- Pd4Mg3 in Immm, (0 1 7) slab: ML-r2SCAN meta-GGA average surface stress (fxx + fyy)/2 (positive in tension) 1.43 N/m
- ThTi4As4 in I4/m, (1 2 1) slab: ML-r2SCAN meta-GGA average surface stress (fxx + fyy)/2 (positive in tension) 1.09 N/m
- TiAl6W7C12 in P63/mmc, (10-10) slab: ML-r2SCAN meta-GGA average surface stress (fxx + fyy)/2 (positive in tension) 2.74 N/m
- Cu3Y in Pm-3m, (111) surface: ML-r2SCAN meta-GGA average surface stress (fxx + fyy)/2 (positive in tension) 1.94 N/m
- C7H6MnN4O2 in P21/c, (010) surface: ML-r2SCAN meta-GGA average surface stress (fxx + fyy)/2 (positive in tension) 0.07 N/m
- NaTl in Pm-3m, (100) surface: ML-r2SCAN meta-GGA average surface stress (fxx + fyy)/2 (positive in tension) 0.25 N/m
- Ni4Sn2Pt5W3 in Cccm, (0 1 1) slab: ML-r2SCAN meta-GGA average surface stress (fxx + fyy)/2 (positive in tension) 2.88 N/m
- PbTi7O16 in P-62c, (0001) surface: ML-r2SCAN meta-GGA average surface stress (fxx + fyy)/2 (positive in tension) 2.99 N/m
- KNaBa2(BO3)2 in C2/m, (2 0 -1) slab: ML-r2SCAN meta-GGA average surface stress (fxx + fyy)/2 (positive in tension) 0.12 N/m
- SrCu2O2 in I41/amd, (0 0 1) slab: ML-r2SCAN meta-GGA average surface stress (fxx + fyy)/2 (positive in tension) 0.61 N/m
- BaY2MnS5 in I4/mcm, (1 0 2) slab: ML-r2SCAN meta-GGA average surface stress (fxx + fyy)/2 (positive in tension) 0.40 N/m
- LaSi2Te2Se4 in P2/c, (2 2 -1) slab: ML-r²SCAN+rVV10 average surface stress (fxx + fyy)/2 (positive in tension) 0.19 N/m
- Li3MnH7 in P63/mmc, (0001) slab: ML-r2SCAN meta-GGA average surface stress (fxx + fyy)/2 (positive in tension) 0.26 N/m
- In2S3 (indium sulfide) in P21/m, (1 0 -1) slab: ML-r²SCAN+rVV10 average surface stress (fxx + fyy)/2 (positive in tension) 0.20 N/m
- Sc6TaO12 in P213, (1 0 0) slab: ML-r2SCAN meta-GGA average surface stress (fxx + fyy)/2 (positive in tension) 0.65 N/m
- Ti2Al2C3 in C2/m, (0 0 1) slab: ML-r2SCAN meta-GGA average surface stress (fxx + fyy)/2 (positive in tension) 1.51 N/m